Surrogate-model predictions

| Compound | Space group | Case | Functional | Migration barrier [eV] |
|---|---|---|---|---|
| silica | P3₂21, #154 | diffusion of interstitial S, α-quartz, charge state +2 | surrogate r²SCAN | 0.95 |
| aluminum arsenide | F4̄3m, #216 | diffusion of the F_As-V_As complex, zinc-blende, charge state +3 | ML-predicted r²SCAN | 2.26 |